In place of calculations or measurements, all entries below give a machine-learned model's estimate of what the named method would yield. Some random noise has been added.

We consider Se on Ge's site next to Ta on Ge's site in zinc-blende SiGe (F-43m, an ordered alloy), for which the surrogate HSE06 pairing energy for neutral pair from neutral constituents (energy released on pairing) is 0.8 eV.
Q: What is the surrogate r2SCAN+rVV10 impurity-modified work of separation for lithium(110)/α-silicon nitride-structured silicon nitride (0001) with 1.18 ML of nitrogen between film and substrate (remark: this method failed its lab check)? A: about 1.03 J/m2.
The surrogate r2SCAN+rVV10 prediction for the interfacial work of separation (both surfaces relaxed, impurity retained by the one that binds it more strongly) of a film of nickel monoaluminide (110) on molybdenum monocarbide (10$\bar{1}$0) with chlorine at 2/3 monolayer coverage at the interface (remark: this method has passed no lab check, and failed one on pairs that react) is 0.4 J/m2.
What does surrogate r2SCAN+rVV10 give for the work of separation (relaxed separated slabs minus the joined interface, per unit area, with the impurity on its preferred side) of an interface holding oxygen at a dose of 6.3e14 cm^-2 between indium(101) and niobium disilicide (0001) (remark: this method has passed no lab check, and failed one on pairs that react)? 1.1 J/m2.
